Rough figures, taken from calculations and perturbed at random.

For the aluminum-arsenic pair (Al$_\text{Ge}$–As$_\text{Ge}$) in rutile germanium dioxide, the pair binding energy for neutral defects (isolated defects minus complex) at the approximate hybrid DFT (HSE06) level of theory is 3.76 eV.
Modelling the vacancy-hydrogen pair (V$_\text{Ti}$–H$_\text{i}$) in tetragonal strontium titanate (remark: sensitive to the host's soft mode; the perfect host can distort, which the reference lacks; the host may rearrange around v_Ti–H_i(+1); the host may rearrange around v_Ti–H_i(0)) with approximate hybrid DFT (HSE06), one finds that the metastable (+/0) level relative to the valence band maximum is about 1.78 eV.
Density functional theory with approximate hybrid DFT (HSE06) puts the pair binding energy for neutral defects (isolated defects minus complex) for the germanium-sodium pair (Ge$_\text{Si}$–Na$_\text{i}$) in silicon at about 0.0 eV.
The predicted ΔE vs. main interface site (replacing Ga, GaN atomic layer 5) for the Cd-on-Al or Cd-on-Ga substitutional defect at the interface of AlN on (0001) GaN (2.85×10¹⁴ per cm²), using approximate DFT (r2SCAN), is 0.08 eV.
Question: For the PbGe$_{0.75}$Zr$_{0.25}$O$_3$/Na$_{0.5}$K$_{0.5}$TaO$_3$ interface (substrate: K$_{0.5}$Na$_{0.5}$TaO$_3$(001)), what is the valence-band offset (PbZr$_{0.25}$Ge$_{0.75}$O$_3$ minus K$_{0.5}$Na$_{0.5}$TaO$_3$) in approximate dielectric-dependent hybrid + spin-orbit coupling? Answer: about 0.78 eV.
The approximate hybrid DFT (HSE06) functional places the pair binding energy for (O$_\text{F}$-V$_\text{Ca}$) (q = -2) from O$_\text{F}$ (q = 0) + V$_\text{Ca}$ (q = -2) (isolated defects minus complex) for the oxygen-vacancy pair (O$_\text{F}$–V$_\text{Ca}$) in fluorite calcium fluoride (remark: O_F–v_Ca can rearrange into a lower defect) at 0.08 eV.
